Surrogate-model predictions

CaCu5-type YCo5(11-21) grown on β′-NbRu(101) / estimated r2SCAN+rVV10 / work of separation 4.38 J/m²
I4/mmm In(101) on P6/mmm YCu5(10-10) / estimated r2SCAN+rVV10 / work of separation 2.13 J/m²
C2/m In2Ge2O7(010) on P-3m1 SnS2(0001) / estimated r2SCAN+rVV10 / work of separation 0.34 J/m²
orthorhombic CrB(111) grown on fluorite-type NiSi2(111) / estimated r2SCAN+rVV10 / work of separation 2.95 J/m²
orthorhombic CaAg(001) grown on A-type Nd2O3(01-11) / estimated r2SCAN+rVV10 (remark: this method failed a lab check: work of separation) / work of separation 1.05 J/m²
hexagonal FeSn(10-10) grown on trigonal Sm2O2S(0001) / estimated r2SCAN+rVV10 (remark: this method failed a lab check: work of separation) / work of separation 1.23 J/m²
R3m KBrO3(11-20) on Pnma BaCu2S2(100) / estimated r2SCAN+rVV10 / work of separation 0.7 J/m²
Heusler Co2MnGe(110) grown on monoclinic La2Si2O7(011) / estimated r2SCAN+rVV10 (remark: this method failed a lab check: work of separation) / work of separation 0.95 J/m²